Estimates only: a machine-learned model predicted what each named method would give, and no value below is a calculation or measurement. Some random noise has been added.

[surrogate r2SCAN] The interface segregation energy for an extra H atom between lattice sites where Gd5Si3 meets Si(111) (remark: an idealized interface) is about -1.5 eV.
Our surrogate HSE06 estimate of the complex binding energy (sum of the two neutral formation energies minus that of the neutral pair) for the Te vacancy paired with a single Y atom replacing Cd at nearest-neighbour distance in zinc-blende CdTe is 0.3 eV.
Result for the nearest-neighbour pair of a single H interstitial and C occupying one P site in GaP, surrogate HSE06 level, pair binding energy (neutral charge states, negative if unbound): 2.70 eV.
If you need the segregation energy (final minus initial energy as the dopant leaves the semiconductor interior for the best interface site) for the Al interstitial at the interface that Si(110) forms with YGe (CrB type) (remark: an idealized interface), surrogate r2SCAN gives about -2.98 eV.
Estimated binding energy (neutral pair relative to its separate neutral parts, positive if bound) for the Re-on-Si substitution and the Bi-on-Si substitution on neighbouring sites in Si (surrogate HSE06): 1.33 eV.
Result for a single Ta interstitial adjacent to one W atom in an interstitial position in bixbyite Y2O3, surrogate HSE06 level, binding energy (separated minus paired, all defects neutral): 1.3 eV.
For an extra Ag atom between lattice sites at the interface of TiAl3 on Si(111) (remark: an idealized interface), the segregation energy (dopant energy at the best interface site minus that inside the semiconductor) at the surrogate r2SCAN level of theory is -2.3 eV.
The predicted binding energy (separated minus paired, all defects neutral) for substitutional Y on the Zn site paired with a single H atom replacing Se at nearest-neighbour distance in zinc-blende ZnSe, using surrogate HSE06, is 2.22 eV.
Our surrogate HSE06 estimate of the binding energy (energy released when two neutral defects form a neutral pair) for As at a site normally held by Cu in the first coordination shell of H at an interstitial site in Cu2O (Pn-3m) is 2.06 eV.
What does surrogate HSE06 give for the pair stabilization energy (energy saved by combining two neutral defects into a neutral complex) of a single vanadium interstitial in the first coordination shell of a single W atom replacing Si in Si2N2O (Cmc21)? 5.2 eV.
The predicted binding energy (drop in energy from two distant neutral defects to one neutral pair) for Ni at a site normally held by Si directly beside interstitial N in Si2N2O, using surrogate HSE06, is 2.8 eV.
We consider Ba at a site normally held by Si immediately neighbouring one W atom in place of a host Si atom in Si (remark: all defects neutral), for which the surrogate HSE06 defect-pair binding energy is 2.62 eV.
For the neutral-pair binding energy for a defect pair in SiGe with an extra Sc atom between lattice sites next to the Zn-on-Ge substitution, the surrogate HSE06 value is 2.5 eV.
Next is an interstitial Au atom held at a cluster of three Be substituted next to a vacancy in Si, where surrogate HSE06 puts the interstitial binding energy (relative to the existing neutral cluster and a distant neutral interstitial, positive if bound) at 4.9 eV.
At the surrogate HSE06 level, the binding energy (neutral pair relative to its separate neutral parts, positive if bound) for rutile SnO2 with one P atom in place of a host O atom sitting right next to Te substituting for O is 1.56 eV.
Within the surrogate r2SCAN approximation, the separation energy per unit area (after relaxation, impurity kept on the side that minimizes the energy) for the NiAl(110)/CrB-type VB(101) stack with C impurities at 8.9e14 cm⁻² between the layers (remark: not checked against measurements) takes the value about 2.1 J/m².
